ML estimates (not calculations)

ML-r²SCAN run on Nb4GaC2N (P-6m2) finished: bulk modulus = 233 GPa
ML-r²SCAN run on BaSr2Sn4O9 (R3m) finished: bulk modulus = 83 GPa
ML-r²SCAN+U run on V2TeO8 (P-3) finished: bulk modulus = 28.7 GPa
ML-r²SCAN run on CsBiTa2O7 (Pmc2_1) finished: bulk modulus = 73 GPa
ML-r²SCAN run on Sc8Ga5Cu3Ir (I4_1/amd) finished: bulk modulus = 100 GPa
ML-r²SCAN run on TiRuO4 (I4_1md) finished: bulk modulus = 248 GPa
ML-r²SCAN run on La2Zr2Cu2O (Fm-3m) finished: bulk modulus = 91 GPa
ML-r²SCAN+rVV10 run on Cd6Si2Ir3Os2 (P4/mmm) finished: bulk modulus = 150 GPa